formula & symmetry & functional & reflectance below the gap \\
\hline
zinc beryllium telluride (Zn3BeTe4) & I-42m, No. 121 & ML-r2SCAN and r2SCAN+rVV10 & 0.218 \\